Within ML-HSE06, KCaGa3Ti5O16 (P3) is found to have a predicted band gap of 4.9 eV.
Within ML-r2SCAN, the (111) surface of FeZn3 (Pm-3m) is found to have a meta-GGA (r2SCAN) adsorption energy for *O of -0.1 eV.